Estimates for ideal, clean interfaces

We ran ML-predicted r2SCAN+rVV10 on hexagonal MnTe(0001) covered by orthorhombic WTe2(001) (remark: this method failed a lab check: work of separation) and found that its work of separation is 0.25 J/m^2.

We ran ML-predicted r2SCAN+rVV10 on orthorhombic V2C(010) covered by rhombohedral PtCoO2(0001) and found that its work of separation is 6.31 J/m^2.

We ran ML-predicted r2SCAN+rVV10 on Fd-3m Gd2Ti2O7(100) on R-3 MgPdF6(01-12) and found that its work of separation is 1.49 J/m^2.

We ran ML-predicted r2SCAN+rVV10 on cubic La2Zr2O7(110) covered by cubic K(110) (remark: this method failed a lab check: work of separation) and found that its work of separation is 0.34 J/m^2.

When P63/mmc CuS(0001) on P63/mmc Zr2InN(10-10) is calculated with ML-predicted r2SCAN+rVV10, the work of separation is 2.11 J/m^2.

When hexagonal BaAgP(10-10) covered by cubic HfN(100) is calculated with ML-predicted r2SCAN+rVV10 (remark: this method failed a lab check: work of separation), the work of separation is 1 J/m^2.

We ran ML-predicted r2SCAN+rVV10 on orthorhombic LaYO3(100) covered by tetragonal InGaAs2(112) [zincblende (110)] and found that its work of separation is 1.25 J/m^2.

We ran ML-predicted r2SCAN+rVV10 on P63/mmc Tb(10-10) on Pm-3m TbZn(110) and found that its work of separation is 1.84 J/m^2.

When orthorhombic Si2N2O(100) covered by orthorhombic Cu3Sn(100) is calculated with ML-predicted r2SCAN+rVV10 (remark: this method failed a lab check: work of separation), the work of separation is 2.26 J/m^2.

We ran ML-predicted r2SCAN+rVV10 on orthorhombic Cu2SnTe3(121) covered by cubic Pd(100) and found that its work of separation is 2.51 J/m^2.

We ran ML-predicted r2SCAN+rVV10 on orthorhombic K2PtS2(001) covered by cubic TaN(100) (remark: this method failed a lab check: work of separation) and found that its work of separation is 0.53 J/m^2.

When P3112 V6C5(0001) on P42/nmc ZrO2(100) is calculated with ML-predicted r2SCAN+rVV10 (remark: this method failed a lab check: work of separation), the work of separation is 1.54 J/m^2.

When orthorhombic VB(010) covered by tetragonal Pt2Si(101) is calculated with ML-predicted r2SCAN+rVV10, the work of separation is 3.83 J/m^2.

When orthorhombic Ag2SeO4(011) covered by cubic CsAu(110) is calculated with ML-predicted r2SCAN+rVV10, the work of separation is 0.94 J/m^2.

We ran ML-predicted r2SCAN+rVV10 on cubic LaMg(100) covered by hexagonal Ti2InN(0001) and found that its work of separation is 2.42 J/m^2.

When tetragonal MgH2(110) covered by cubic SrMg(110) is calculated with ML-predicted r2SCAN+rVV10 (remark: this method failed a lab check: work of separation), the work of separation is 0.83 J/m^2.